Rough figures, taken from calculations and perturbed at random

Compound  Space group  System  Method  Remark  Result
HfSiO4  I41/amd  H migration by the interstitial mechanism, zircon-type, charge +1  approximate r2SCAN  -  migration energy barrier along the [0 0 1] direction 0.46 eV
monoclinic hafnia  P2_1/c  lanthanum–niobium complex (LaHf–NbHf)  approximate HSE06  -  ε(0/+) − E_v 1.07 eV
InGaZnO4  P2/m  Si on Ga's site next to a vacancy of Ga, an ordered alloy  approximate HSE06  Si_Ga–v_Ga can rearrange into a lower defect; v_Ga can rearrange into a lower defect  pair binding energy for Si_Ga• + V_Ga′′′ → (Si_Ga–V_Ga)′′ (positive means attraction) 1.8 eV
wurtzite GaN  P63mc  C on N's site next to Fe on Ga's site  approximate HSE06  -  pair binding energy for C_N′ + Fe_Ga× → (C_N–Fe_Ga)′ (positive means attraction) -0.16 eV
4H-silicon carbide  -  beryllium–sulfur complex (BeSi–SC)  approximate HSE06  -  pair binding energy for neutral pair from neutral constituents (positive means attraction) 7.22 eV
monoclinic zirconium dioxide  -  titanium–vacancy complex (TiZr–VZr)  approximate HSE06  some electrons of Ti_Zr–v_Zr(-5) may be the host's own; Ti_Zr–v_Zr(-5) may not be converged; Ti_Zr–v_Zr can rearrange into a lower defect; v_Zr can rearrange into a lower defect  pair binding energy for Ti_Zr′ + V_Zr′′′′ → (Ti_Zr–V_Zr)′′′′′ (positive means attraction) -0.26 eV
silicon  -  bismuth–platinum complex (BiSi–PtSi)  approximate HSE06  Bi_Si–Pt_Si(-1) has rearranged away from the named sites  pair binding energy for Bi_Si× + Pt_Si′ → (Bi_Si–Pt_Si)′ (positive means attraction) 0.7 eV
zinc-blende GaAs  F-43m  As on Ga's site next to As on Ga's site  approximate HSE06  the host may rearrange around As_Ga–As_Ga(0); at or just beyond a band edge in HSE06  ε(2−/0) − E_v 1.55 eV
HZO  Pc  tungsten–yttrium complex (WHf–YZr), ordered arrangement of the alloy atoms  approximate HSE06  -  pair binding energy for W_Hf′′ + Y_Zr′ → (W_Hf–Y_Zr)′′′ (positive means attraction) -0.3 eV
aluminum nitride  -  gallium–titanium complex (GaAl–TiAl)  approximate HSE06  -  pair binding energy for Ga_Al× + Ti_Al× → (Ga_Al–Ti_Al)× (positive means attraction) 0.08 eV
germanium  -  nitrogen–hydrogen complex (N_Ge–H_i)  approximate HSE06  N_Ge–H_i(-1) may not be converged  pair binding energy for N_Ge× + H_i′ → (N_Ge–H_i)′ (positive means attraction) 2.38 eV
cubic Sc2O3  Ia-3  F on O's site next to a vacancy of O  approximate HSE06  -  ε(−/0) − E_v 5.16 eV
low quartz (silicon dioxide)  -  gallium–lithium complex (Ga_Si–Li_i)  approximate HSE06  Ga_Si–Li_i can rearrange into a lower defect  ε(0/+) − E_v 0.17 eV
corundum (aluminum oxide)  -  nitrogen–silicon complex (NO–SiAl)  approximate HSE06  -  ε(2−/0) − E_v 7.25 eV
zinc-blende ZnS  -  vacancy–vacancy complex (VS–VS)  approximate HSE06  -  ε(2−/0) − E_v 2.85 eV
2H-tungsten disulphide  -  oxygen–vacancy complex (OS–VW)  approximate HSE06  O_S–v_W(-3) may not be converged  ε(3−/2−) − E_v 1.29 eV
monoclinic gallium(III) oxide  -  nitrogen–tin complex (NO–SnGa)  approximate HSE06  -  pair binding energy for N_O× + Sn_Ga• → (N_O–Sn_Ga)• (positive means attraction) -0.07 eV
rutile stannic oxide  -  fluorine–indium complex (FO–InSn)  approximate HSE06  -  pair binding energy for Fermi energy at the conduction band edge (positive means attraction) 1.09 eV
c-indium(III) oxide  -  aluminum–nitrogen complex (AlIn–NO)  approximate HSE06  the host may rearrange around Al_In–N_O(+5); Al_In–N_O(+5) may not be converged  pair binding energy for Al_In• + N_O•••• → (Al_In–N_O)••••• (positive means attraction) 1.04 eV
rutile germania  P4_2/mnm  arsenic–vacancy complex (AsGe–VGe)  approximate HSE06  As_Ge–v_Ge(+1) can rearrange into a lower defect; the host may rearrange around As_Ge–v_Ge(+1); As_Ge–v_Ge can rearrange into a lower defect; v_Ge(0) can rearrange into a lower defect; the host may rearrange around v_Ge(0); v_Ge can rearrange into a lower defect  pair binding energy for As_Ge• + V_Ge× → (As_Ge–V_Ge)• (positive means attraction) 0.61 eV
tetragonal STO  I4/mcm  oxygen-vacancy-assisted migration of oxygen-site nitrogen, +1 charge state  approximate r2SCAN  The test that the top is a first-order saddle didn't settle  3D migration barrier 1.41 eV
carbon  Fd-3m  vacancy–hydrogen complex (V_C–H_i)  approximate HSE06  -  ε(0/+) − E_v 0.95 eV
magnesia  -  vacancy–vacancy complex (VMg–VMg)  approximate HSE06  -  pair binding energy for V_Mg′′ + V_Mg′ → (V_Mg–V_Mg)′′′ (positive means attraction) -0.27 eV
hexagonal lanthana  P-3m1  interstitial nitrogen (N_i) diffusion, -3 charge state  approximate r2SCAN  -  migration barrier within the (0 0 1) plane 0.99 eV
wurtzite ZnO  P63mc  In on Zn's site next to Sn on Zn's site  approximate HSE06  -  ε(2+/3+) − E_v 2 eV
α-SnO  P4/nmm  In on Sn's site next to N on O's site  approximate HSE06  -  E_c − ε(−/0) 0.58 eV
bulk 2H-tungsten diselenide  P6_3/mmc  interstitial platinum (Pt_i) diffusion, neutral  approximate HSE06  -  migration barrier within the (0 0 1) plane 1.32 eV